Machine-learning estimates, not calculations

## hexagonal La2O3, first-neighbour pair formed by Se on the O sublattice and a single La vacancy
ML-HSE06 results
E_B (neutral): 4.03 eV

## silicon, substitutional Al on the Si site and Sc occupying one Si site side by side
estimated HSE06 results
fixed-charge binding energy (q = -1): 0.45 eV

## beta-Si3N4 (P63/m), Ti substituting for Si directly beside the Ti_Si substitutional defect
ML-HSE06 results
binding energy for all-neutral constituents: 0.09 eV

## w-AlN, nearest-neighbour pair of one Hf atom in place of a host Al atom and Ni at an interstitial site
estimated HSE06 results
E_B (neutral): 0.77 eV

## corundum (Al2O3), La_Al-Sr_Al complex
ML-predicted HSE06 results
binding energy associated with La_Al(0) + Sr_Al(0) → La_Al–Sr_Al(0): 0.63 eV

## anatase TiO2 (I41/amd), Be substituting for Ti and Na occupying one Ti site side by side
ML-predicted HSE06 results
binding energy of the pair in charge state -1: 1.43 eV

## α-GaN, K_i defect paired with a single N interstitial at nearest-neighbour distance
ML-estimated HSE06 results
binding energy (positive if they attract) (Fermi level at the conduction band's bottom): 1.2 eV

## diamond, Na on C's site next to interstitial O
estimated HSE06 results
binding energy (attraction positive) for Na_C(0) + O_i(0) → Na_C–O_i(0): 3.95 eV

## h-BN (P63/mmc), nearest-neighbor pair of oxygen in place of one nitrogen atom and a Nb_B substitution
ML-HSE06 results
Fermi-level-dependent binding energy at mid-gap: 1.51 eV

## β-Ga2O3, substitutional Sr on the Ga sublattice beside substitutional Ba on the Ga sublattice
ML-predicted HSE06 results
charge-conserving binding energy for Ba_Ga(-1) + Sr_Ga(-1) → Ba_Ga–Sr_Ga(-2): -0.02 eV

## crystalline InGaZnO4, with Ga and Zn ordered in rows, complex of the Ga vacancy and a Ga vacancy
ML-HSE06 results
complex binding energy with E_F at mid-gap: 1.19 eV

## 4H-SiC, Cl_Si-Ga_Si complex
estimated HSE06 results
binding energy (positive if they attract) (between neutral defects): 2.64 eV

## rutile SnO2, N_i interstitial beside a phosphorus atom occupying an oxygen site
surrogate HSE06 results
binding energy of the 0 complex: 1.42 eV

## bulk 2H-MoS2, nearest-neighbor pair of a K atom at an interstitial site and Ta in place of one Mo atom
surrogate HSE06 results
binding energy (attraction positive) for Ta_Mo(-1) + K_i(+1) → Ta_Mo–K_i(0): 0.39 eV

## zinc-blende GaAs, S replacing an As atom beside Re on the Ga site
ML-estimated HSE06 results
binding energy (positive if they attract) (Fermi level at the valence band's top): -0.48 eV

## zinc-blende InP (F-43m), first-neighbour pair formed by a single O interstitial and Mo substituting for In
estimated HSE06 results
binding energy (positive if they attract) (Mo_In(+3) + O_i(0) → Mo_In–O_i(+3)): 0.1 eV

## zinc-blende GaP, S replacing a P atom paired with a vacancy on the P site
estimated HSE06 results
pair binding energy (S_P(+1) + v_P(+1) → S_P–v_P(+2)): -0.16 eV

## quartz (SiO2) (P3221), Hf on Si's site next to interstitial C
surrogate HSE06 results
binding energy of the neutral pair: 0.7 eV

## wurtzite ZnO, complex of a H atom at an interstitial site and an extra, interstitial Mn atom
ML-HSE06 results
energy lowering upon pairing, H_i(+1) + Mn_i(0) → H_i–Mn_i(+1): 0.38 eV

## diamond-cubic Ge (Fd-3m), Se on Ge's site next to interstitial vanadium (V, which isn't a vacancy)
estimated hybrid DFT (HSE06) results
association energy (positive means attraction) for neutral pair from neutral constituents: 0.81 eV

## fluorite CeO2, Ce vacancy in the first coordination shell of the C-on-Ce substitution
estimated HSE06 results
binding energy for C_Ce(0) + v_Ce(0) → C_Ce–v_Ce(0): 1.14 eV

## HfZrO4 (Pc), F_O substitution paired with Zn in place of one Zr atom, an ordered alloy
ML-estimated HSE06 results
pair binding energy (F_O(+1) + Zn_Zr(0) → F_O–Zn_Zr(+1)): 0.52 eV

## polar orthorhombic HfO2, complex of Lu on the Hf site and interstitial Li
ML-estimated HSE06 results
binding energy for Lu_Hf(0) + Li_i(+1) → Lu_Hf–Li_i(+1): 0.14 eV